SnZr3O8 (space group #121), Nb incorporated on the Zr sublattice by ML-DD-RSH-CAM (remark: further charges may be stable) → donor level (+/0) below Ec 2.17 eV
Y2O2S (yttrium oxysulphide) (space group #164), Te incorporated on the O sublattice by ML-HSE06 hybrid DFT (remark: further charges may be stable) → donor level (+/0) below Ec 3.09 eV